Estimated by a model fitted to DFT

Pnma IrGe(011) on Cmcm TaB(111) by ML-estimated r2SCAN+rVV10 → interface separation energy 3.77 J m⁻²
Pm-3m VRh3(111) on P-3m1 MgI2(0001) by ML-estimated r2SCAN+rVV10 (remark: this method failed a lab check: work of separation) → interface separation energy 0.61 J m⁻²
orthorhombic Pd3B(001)/monoclinic MoO2(100) by ML-estimated r2SCAN+rVV10 → interface separation energy 1.49 J m⁻²
hexagonal MoC(10-10)/orthorhombic Ru2Si(010) by ML-estimated r2SCAN+rVV10 → interface separation energy 4.81 J m⁻²